Estimated by a model fitted to DFT

ML-r2SCAN+rVV10 gives P6322 Ni3N(10-11) on C2/m Sr2Ru3O10(100) a work of separation of 2.4 J/m². ML-r2SCAN+rVV10 predicts that Fm$\bar{3}$m NbC (100) on an Im$\bar{3}$m Li (110) substrate has a work of separation of 1.8 J/m². ML-r2SCAN+rVV10 predicts that P6/mmm TaB2(10-11) on Immm Nb3B4(001) has a work of separation of 3.9 J/m². ML-r2SCAN+rVV10 gives P3$_1$21 GaPO$_4$ (0001) on a R3m MoS$_2$ (0001) substrate a work of separation of 0.2 J/m². ML-r2SCAN+rVV10 predicts that Ga (010)/TaN-terminated tungsten carbide-type TaN (10$\bar{1}$1) (remark: this method has passed no lab check, and failed one on pairs that react) has a work of separation of 2.4 J/m². ML-r2SCAN+rVV10 predicts that Pnma SnS (100) on a Pnma GeSe (001) substrate has a work of separation of 0.3 J/m². ML-r2SCAN+rVV10 gives Pnma TiSi (110) on a Fd$\bar{3}$m ZrW$_2$ (100) substrate a work of separation of 4.2 J/m². ML-r2SCAN+rVV10 gives I4$_1$md NbP (101) on a Fm$\bar{3}$m AgBr (110) substrate (remark: this method failed a lab check: work of separation) a work of separation of 1.5 J/m².